Output of a DFT surrogate for materials that may not exist:

ML-r2SCANh run on triclinic AgScCr2O8·2H2O in P-1, triclinic finished: predicted electronic band gap = 2.6 eV
ML-r2SCAN+rVV10 run on monoclinic Br7Dy2Rb in P2_1/c, monoclinic finished: formation energy = -2.1 eV atom⁻¹
an ML model of a learned potential run on non-crystalline SiLaOx (Si:La = 51:49) finished: density (d) = 4.5 g cm⁻³
ML-r2SCAN+rVV10 run on a-Ge-Si-S-Se (11 at.% Si, 10 at.% S and 10 at.% Se, balance Ge) (remark: a learned potential made the glass) finished: elastic modulus (E) = 70 GPa
ML-r2SCAN+rVV10 run on a-Ge-Te-Se (28 at.% Te and 27 at.% Se, balance Ge) (remark: a learned potential made the glass) finished: mass per unit volume = 5.1 g cm⁻³
ML-r2SCAN run on orthorhombic Cl5Nb3O2 in Pnnm, orthorhombic (remark: without LO-TO splitting) finished: highest phonon wavenumber at q = 0 (without LO–TO splitting) = 635 1/cm
ML-r2SCAN+rVV10 run on C5H6N2OSe in Cm finished: hole eff. mass = 4 m0
ML-r2SCAN run on cubic Ru2TiV in Fm-3m, cubic, Ru_Ti–Ti_Ru double antisite, charge: 0 finished: swap energy ΔE_swap for two nearby atoms = 1.3 eV
ML-r2SCAN+rVV10 run on P63mc GaN(10-10) on P21/c Ba2TiO4(10-1) (remark: this method failed a lab check) finished: work of separation W_sep = 1.5 J/m2
ML-r2SCAN run on CrAu7Bi in Pm finished: predicted electronic band gap = 0.0 eV
ML-r2SCAN run on tetragonal HoO6Sr2Zn in I4/m, tetragonal, (101) slab finished: electron work function = 4.8 eV
ML-PBEsol run on monoclinic NbRu3Ta6 in P2_1/m, monoclinic finished: bulk modulus B = 249 GPa
ML-r2SCAN run on trigonal CaTe8Zn7 in P3m1, trigonal finished: modulus of elasticity in shear = 18 GPa
ML-HSE06 + SOC run on junction between ZnxMg1−xSe (x = 0.75) and In0.0625Al0.1875Ga0.75As0.375P0.625, coherently strained to (001)-oriented GaAs (remark: this method failed a lab check) finished: band offset CBM(In0.0625Al0.1875Ga0.75As0.375P0.625) − CBM(Zn0.75Mg0.25Se) = 0.2 eV
ML-r2SCAN+U run on tetragonal Cu2O4Zn in I4_1/a, tetragonal finished: electron band mass = 1.9 m0
an ML model of a dielectric-dependent hybrid + SOC run on junction between β-(AlxGa1−x)2O3 (x = 0.125) and β-Ga2O3, coherently strained to (001)-oriented β-Al0.75In0.25GaO3 (remark: this method failed a lab check) finished: band offset VBM(β-Al0.25Ga1.75O3) − VBM(β-Ga2O3) = 0.0 eV
ML-r2SCAN run on tetragonal AlCd2LiS4 in I-42m, tetragonal finished: average linear thermal expansivity at T = 300 K = 7 ppm/°C
an ML model of a dielectric-dependent hybrid + SOC run on La0.5Bi0.5GaO3/Ca0.5Pb0.5SnO3 on SrTiO3(001) (remark: this method failed a lab check) finished: band offset CBM(Ca0.5Pb0.5SnO3) − CBM(La0.5Bi0.5GaO3) = -0.5 eV
ML-r2SCAN+rVV10 run on monoclinic CNd2Y in C2/m, monoclinic, neutral vacant Nd site (VNd), Nd-rich regime finished: defect formation energy = 2.7 eV
ML-r2SCAN+rVV10 run on La3Y3V3BiSe18 in P-1, (10-1) surface, from the bulk band edges finished: ionisation energy = 5.7 eV
ML-r2SCAN run on triclinic Be12Ho2O18Sr3 in P-1, triclinic finished: electron band mass = 0.6 m0
ML-r2SCAN run on largely disordered BiZn on an amorphous Al2O3 substrate, with 4.5 interfacial O atoms per nm² (remark: a learned potential made the glass) finished: work per unit area to separate the interface without relaxation = 2.1 J/m2
ML-r2SCAN+rVV10 run on cubic Ge4Os3Sb3 in Im-3m, cubic, temperature: 300 finished: directionally averaged lattice thermal conductivity κ_l at 300 K for a monoisotopic composition (Peierls–Boltzmann equation, r2SCAN) = 11 W/(m K)
ML-HSE06 + SOC run on Hg0.375Mg0.625Se0.0625Te0.9375/Cd0.9375Mg0.0625Te on CdTe(001) (remark: this method failed a lab check) finished: band offset VBM(Hg0.375Mg0.625Se0.0625Te0.9375) − VBM(Cd0.9375Mg0.0625Te) = -0.1 eV